Task: estimate the ML-r²SCANh result for Zr$_{3}$As$_{4}$ (zirconium arsenide) (space group Fd$\bar{3}$m, no. 227).
Answer: estimated E$_{g}$ 0.00 eV

Task: estimate the ML-r²SCAN+rVV10 result for BaInNb2N5 (space group Pna21).
Answer: estimated E$_{g}$ 2.38 eV

Q: What does ML-DFT-r2SCAN give for Ba4BiZn3 (space group P4/mmm)?
A: The estimated E$_{g}$ is 0.00 eV.

Task: estimate the ML-r²SCAN+rVV10 result for K$_{4}$Dy$_{2}$Y$_{2}$P$_{4}$S$_{17}$ (space group P2$_{1}$, no. 4) (remark: 4f levels left out).
Answer: estimated E$_{g}$ 2.61 eV

Q: What does ML-DFT-r2SCAN give for Cu$_{2}$Ir$_{5}$B$_{2}$As (space group P4/mbm, no. 127)?
A: The estimated E$_{g}$ is 0.00 eV.

Task: estimate the ML-r²SCAN+rVV10 result for Zn$_{4}$Ta$_{2}$O$_{9}$ (zinc tantalum oxide) (space group P31c, no. 159).
Answer: estimated E$_{g}$ 3.40 eV

Task: estimate the ML-DFT-r2SCAN result for Sb$_{3}$Rh$_{5}$ (space group Amm2, no. 38).
Answer: estimated E$_{g}$ 0.00 eV

Q: What does ML-r²SCAN+U give for ZnCrO$_{3}$(SeO$_{4}$) (space group P2$_{1}$, no. 4)?
A: The estimated E$_{g}$ is 2.85 eV.

Task: estimate the ML-r²SCAN+rVV10 result for Cs$_{2}$TlZrCl$_{6}$ (cesium thallium zirconium chloride) (space group Fm$\bar{3}$m, no. 225).
Answer: estimated E$_{g}$ 0.33 eV

Q: What does ML-r²SCAN+rVV10 give for Nb$_{2}$MoO$_{6}$(SeO$_{4}$)$_{2}$ (space group R$\bar{3}$, no. 148)?
A: The estimated E$_{g}$ is 2.43 eV.

Task: estimate the ML-r²SCAN+rVV10 result for BaCO$_{3}$·H$_{2}$O (space group Ama2, no. 40).
Answer: estimated E$_{g}$ 5.18 eV

Task: estimate the ML-DFT-r2SCAN result for the Ba-Al-In compound BaAlIn (space group Imm2, no. 44).
Answer: estimated E$_{g}$ 0.00 eV